a-GaTaON (33.1 at.% Ga, 7.8 at.% Ta, 39.7 at.% O and 19.5 at.% N) | ML-HSE (remark: a learned potential made the glass) | estimated gap with tail states: 3.4 eV
a-SiYSrON (21.1 at.% Si, 13.8 at.% Y, 3.4 at.% Sr, 52.4 at.% O and 9.3 at.% N) | ML-r²SCAN (remark: a learned potential made the glass) | estimated gap with tail states: 3.8 eV
amorphous Al45La46Si4Nb5 oxide | ML-HSE (remark: a learned potential made the glass) | estimated gap with tail states: 5.1 eV
amorphous S16Te50Ge34 | ML-r²SCAN+D3 (remark: a learned potential made the glass) | estimated band gap excluding tail states: 1.1 eV
amorphous Al46Y30Si24 oxide | ML-HSE (remark: a learned potential made the glass) | estimated gap with tail states: 5.5 eV
amorphous silicon titanium magnesium oxide (Ti/(Si+Ti+Mg) = 0.39, Mg/(Si+Ti+Mg) = 0.06) | ML-HSE (remark: a learned potential made the glass) | estimated gap with tail states: 4.4 eV
a-SiAlYON (21.6 at.% Si, 11.4 at.% Al, 4.9 at.% Y, 50.9 at.% O and 11.2 at.% N) | ML-r²SCAN (remark: a learned potential made the glass) | estimated gap with tail states: 3.8 eV
amorphous Sb7Ge3Ga3Se87 | ML-r²SCAN+D3 (remark: a learned potential made the glass) | estimated band gap excluding tail states: 1.4 eV
a-Te-Se-As-Si (17 at.% Se, 13 at.% As and 11 at.% Si, balance Te) | ML-r²SCAN+D3 (remark: a learned potential made the glass) | estimated band gap excluding tail states: 1.1 eV
amorphous silicon scandium oxide (Sc/(Si+Sc) = 0.42) | ML-HSE (remark: a learned potential made the glass) | estimated gap with tail states: 5.6 eV
a-Si-As (28 at.% As, balance Si) | ML-HSE (remark: a learned potential made the glass) | estimated band gap excluding tail states: 2.0 eV
amorphous strontium yttrium silicon scandium oxide (Y/(Sr+Y+Si+Sc) = 0.19, Si/(Sr+Y+Si+Sc) = 0.13, Sc/(Sr+Y+Si+Sc) = 0.1) | ML-HSE (remark: a learned potential made the glass) | estimated gap with tail states: 4.5 eV
amorphous silicon strontium aluminum oxide (Sr/(Si+Sr+Al) = 0.31, Al/(Si+Sr+Al) = 0.3) | ML-HSE (remark: a learned potential made the glass) | estimated gap with tail states: 5.3 eV
amorphous Sb oxynitride with 35% N | ML-HSE (remark: a learned potential made the glass) | estimated gap with tail states: 2.5 eV
amorphous Si41Y30Yb19Ti10 oxynitride with 30% N | ML-HSE (remark: a learned potential made the glass) | estimated gap with tail states: 3.6 eV
a-As-Se-Sb-Te-Ge (23 at.% Se, 22 at.% Sb, 13 at.% Te and 9 at.% Ge, balance As) | ML-HSE (remark: a learned potential made the glass) | estimated band gap excluding tail states: 1.5 eV
a-Ge-Te-Sb-Se (22 at.% Te, 18 at.% Sb and 13 at.% Se, balance Ge) | ML-r²SCAN+D3 (remark: a learned potential made the glass) | estimated band gap excluding tail states: 1.0 eV
amorphous Al56Mg18Si17Ti9 oxide | ML-r²SCAN (remark: a learned potential made the glass) | estimated gap with tail states: 3.3 eV
amorphous As57Sr43 oxynitride with 23% N | ML-r²SCAN (remark: a learned potential made the glass) | estimated gap with tail states: 2.8 eV
amorphous silicon aluminum lanthanum oxide (Al/(Si+Al+La) = 0.21, La/(Si+Al+La) = 0.14) | ML-HSE (remark: a learned potential made the glass) | estimated gap with tail states: 5.7 eV
amorphous silicon magnesium oxide (Si0.87Mg0.13O1.87) | ML-HSE (remark: a learned potential made the glass) | estimated gap with tail states: 5.8 eV
amorphous Si43Sr26La18Mg13 oxide | ML-r²SCAN (remark: a learned potential made the glass) | estimated gap with tail states: 4.4 eV
amorphous Al43Mg31Si15Ti11 oxide | ML-HSE (remark: a learned potential made the glass) | estimated gap with tail states: 4.7 eV
a-Te-S-Sb-As-Ge (22 at.% S, 20 at.% Sb, 15 at.% As and 14 at.% Ge, balance Te) | ML-HSE (remark: a learned potential made the glass) | estimated band gap excluding tail states: 1.6 eV
a-SiLaYON (25.2 at.% Si, 8.3 at.% La, 5.9 at.% Y, 38.8 at.% O and 21.8 at.% N) | ML-r²SCAN (remark: a learned potential made the glass) | estimated gap with tail states: 3.4 eV
a-Se-Si-Ga-Ge (13 at.% Si, 13 at.% Ga and 7 at.% Ge, balance Se) | ML-HSE (remark: a learned potential made the glass) | estimated band gap excluding tail states: 2.3 eV
a-Se-Ge-Si-Te (29 at.% Ge, 22 at.% Si and 11 at.% Te, balance Se) | ML-HSE (remark: a learned potential made the glass) | estimated band gap excluding tail states: 1.8 eV
a-SiScON (19.8 at.% Si, 19 at.% Sc, 47.8 at.% O and 13.5 at.% N) | ML-r²SCAN (remark: a learned potential made the glass) | estimated gap with tail states: 3.3 eV
amorphous zinc lanthanum silicon oxide (La/(Zn+La+Si) = 0.4, Si/(Zn+La+Si) = 0.15) | ML-HSE (remark: a learned potential made the glass) | estimated gap with tail states: 4.6 eV
a-As-Te-Se (32 at.% Te and 29 at.% Se, balance As) | ML-r²SCAN+D3 (remark: a learned potential made the glass) | estimated band gap excluding tail states: 1.2 eV
a-As-S-Te-Sb-Ga (25 at.% S, 24 at.% Te, 13 at.% Sb and 10 at.% Ga, balance As) | ML-HSE (remark: a learned potential made the glass) | estimated band gap excluding tail states: 1.7 eV
a-SiScAlON (26.5 at.% Si, 9.1 at.% Sc, 2.3 at.% Al, 45.9 at.% O and 16.1 at.% N) | ML-r²SCAN (remark: a learned potential made the glass) | estimated gap with tail states: 3.3 eV